# Properties predicted by machine learning for real and hypothetical materials (not calculations)

ML-r2SCAN meta-GGA run on ordered Mg0.5Zn2.5Os (space group Amm2, No. 38) finished: plasma energy = 3.65 eV
ML-r2SCAN meta-GGA run on Ag4Sn12Ru5Pt15 (space group P63/mcm, No. 193) finished: plasma energy = 2.66 eV
ML-r2SCAN meta-GGA run on La2Ni4ZnSi3 (space group P-4m2, No. 115) finished: plasma energy = 3.85 eV
ML-r2SCAN meta-GGA run on Lu2Nb3Ni2 (space group C2/m, No. 12) finished: plasma energy = 3.15 eV